SnAg7Te6 [R3, no. 146]; ML-r2SCAN+rVV10; heat of formation -0.06 eV per atom
Pt [Im-3m], dilute La solute; ML-r2SCAN; heat of solution ΔH_sol from the pure element -2.64 eV